Estimated by a model fitted to DFT

| compound | symmetry | system | method | association energy for (F_O–P_O)^2+ from F_O^+ + P_O^+ (positive = bound) [eV] |
|---|---|---|---|---|
| monoclinic HfO2 | #14 | P-F pair (P_O–F_O) | ML-estimated HSE | 0.13 |